Machine-learning estimates, not calculations

Calculations on orthorhombic Pt2Ge3 (100) on tetragonal Sn (100) with estimated r2SCAN+rVV10 yield an interface separation energy of 1.98 J m⁻².

Calculations on hexagonal MoP (10-10) on cubic Ta3Al2C (100) with estimated r2SCAN+rVV10 yield an interface separation energy of 3.52 J m⁻².

Calculations on orthorhombic Ni2Si (100) on cubic AlP (110) with estimated r2SCAN+rVV10 (remark: this method failed a lab check: work of separation) yield an interface separation energy of 2.24 J m⁻².

With estimated r2SCAN+rVV10, we obtain for orthorhombic LaInO3 (100) on cubic SiGe (110) an interface separation energy of 1.95 J m⁻².

With estimated r2SCAN+rVV10, we obtain for tetragonal CuAl2 (211) on cubic RuAl (110) an interface separation energy of 4.16 J m⁻².

With estimated r2SCAN+rVV10, we obtain for Pm-3m Ni3Ge(110) on I4/mcm Ir3Si(101) an interface separation energy of 4.79 J m⁻².

Calculations on monoclinic CuAl (001) on cubic Fe (110) with estimated r2SCAN+rVV10 yield an interface separation energy of 3.58 J m⁻².

With estimated r2SCAN+rVV10, we obtain for P21/c TaON(100) on Ibam Ba2ZnBi2(010) an interface separation energy of 1.03 J m⁻².